Note: every value here is a machine-learned estimate of the named method's result; none was calculated or measured. Some random noise has been added.

ML-r2SCAN puts the bulk-to-interface transfer energy (dopant energy at the best interface site minus that in the semiconductor) for the TaRh3/Si(110) interface with a single Te atom replacing Si (remark: an idealized interface) at about -2.3 eV.
For the interfacial dopant segregation energy for Au at an interstitial site in the interfacial region of CuSe2/Si(001) (remark: an idealized interface), the ML-r2SCAN value is about -2.2 eV.
In the case of the TiOs/Si(111) interface with S at a site normally held by Si (remark: an idealized interface), the segregation energy (minimum dopant energy over interface sites minus its energy within the semiconductor) from ML-r2SCAN is -1.6 eV.
Within the ML-r2SCAN approximation, the segregation energy for Bi occupying one Si site sitting between the IrO2 film and the Si(110) surface (remark: an idealized interface) takes the value -1.1 eV.
The ML-r2SCAN number for the interface segregation energy (lowest-energy interface site minus semiconductor bulk site) of interstitial C sitting between the NiB (relaxed from COD 9008947) film and the Si(001) surface (remark: an idealized interface) is -2.2 eV.
Using ML-r2SCAN, we find that the minimum segregation energy (interface minus semiconductor interior, at the most favourable site) for interstitial Au at the Si(001) face beneath a layer of RhGe (remark: an idealized interface) is -2.5 eV.
Estimated segregation energy (final minus initial energy as the dopant leaves the semiconductor interior for the best interface site) for substitutional Sb in the interfacial region of ZrGe2 (C49)/Ge(001) (remark: an idealized interface) (ML-r2SCAN): about -1.4 eV.
Q: What is the ML-r2SCAN segregation energy (negative when the best interface site is more stable than a site inside the semiconductor) for one Co atom in an interstitial position at the boundary between Si(001) and a film of K (bcc) (remark: an idealized interface)? A: about -1.02 eV.
What does ML-r2SCAN give for the segregation energy of the Sc interstitial placed at the PdGe-on-Si(111) interface (remark: an idealized interface)? -1.7 eV.
Our ML-r2SCAN estimate of the interface segregation energy (lowest-energy interface site minus semiconductor bulk site) for an interface between PtGa2 and Ge(111) containing one Sb atom in place of a host Ge atom (remark: an idealized interface) is about -1.58 eV.
The ML-r2SCAN result for the energy of segregation (dopant at the optimal interface site minus dopant in the semiconductor) of the amorphous Hf0.9Si0.1O1.45N0.36/SiGe(001) interface with a substitutional Ga atom (remark: an idealized interface; a learned potential made the glass) is 0.34 eV.
